Surrogate-model predictions for materials that may not exist (not first-principles results):

* Ag2Ga2Hg (I4/mmm): ML-r2SCAN+rVV10 K0 77 GPa
* Ga2S3Y6 (P2/m): ML-r2SCAN K0 70 GPa
* Al2Ca3In4Mg6Sr3 (Cmcm): ML-r2SCAN K0 35.5 GPa
* CuGd3S7Si (P6_3): ML-r2SCAN+rVV10 K0 74 GPa
* Fe4Mn2Nb9Ni2Te4 (I4/mmm): ML-r2SCAN K0 72 GPa
* Ag4Co12Cu9Ni3Sn4 (P4/mmm): ML-r2SCAN K0 148 GPa
* NO4Ta3 (P2_1/m): ML-r2SCAN K0 247 GPa
* CuSbS2Br (C2/m): ML-r2SCAN K0 32.7 GPa
* SSe3Sn4 (I4/mmm): ML-r2SCAN+rVV10 K0 56 GPa
* O25PbPo6Ti6Zr3 (Imm2): ML-r2SCAN K0 95 GPa
* LaN4Nb2 (Cmcm): ML-r2SCAN K0 235 GPa
* TlNdS3 (R-3): ML-r2SCAN+rVV10 K0 64 GPa